- Ni3ZrO5 (P-1): ML-r2SCAN+U elastic shear modulus 79 GPa
- Tb on a CdTe(001) substrate: ML-DFT-r2SCAN interface energy -1.9 J/m^2
- Fm-3m Pd(111) on I4/mcm CsN3(100): ML-r2SCAN+rVV10 with HSE06 band edges (remark: this method failed a lab check) barrier height ΦBn 2.9 eV
- Tl2NbCl6 (P4/mnc): ML-r2SCAN+rVV10 E_form -1.5 eV atom⁻¹
- tetragonal Si₃Ge(112) [diamond structure (110)] grown on trigonal BaMg₂Sb₂(101̄1): ML-r2SCAN+rVV10 (remark: this method failed a lab check) ideal work of separation (W_sep) 0.8 J/m^2
- RbPbIBr₂ (P4/mbm, no. 127): ML-r2SCAN+rVV10 me* 0.27 m₀
- BaCa2Ir (Cmcm): ML-r2SCAN+rVV10 incompressibility 25 GPa
- A15 tungsten, dilute Mo solute: ML-DFT-r2SCAN dissolution energy from the elemental solute 0.0 eV
- S₀.₅₈Se₀.₂As₀.₁₅Sb₀.₀₇ glass: ML-r2SCAN+D3 (remark: a learned potential made the glass) estimated band gap (tail states excluded) 1.7 eV
- GaMoO₄ (I4₁/a, no. 88): ML-DFT-r2SCAN εs 28
- ScNiGa₂ on a GaN(101̄0) substrate: ML-DFT-r2SCAN interface energy 0.6 J/m^2
- K2AcPuO6 (P21/c): ML-r2SCAN+U estimated Eg 2.2 eV
- Sr₃LaWN₅ (110) surface (Pna2₁, no. 33): ML-DFT-r2SCAN specific surface energy 0.9 J/m^2
- rhombohedral Bi₂Se₃(0001)/tetragonal TeO₂(100) heterojunction: ML-r2SCAN+rVV10 with HSE06 band edges ΔEv (Bi₂Se₃ relative to TeO₂) 0.6 eV
- Mn₂Fe₄AuAs (P4/mmm, no. 123): ML-DFT-r2SCAN E_form 0.0 eV atom⁻¹
- TiGe₃ (C2/c, no. 15): ML-DFT-r2SCAN E_form -0.2 eV atom⁻¹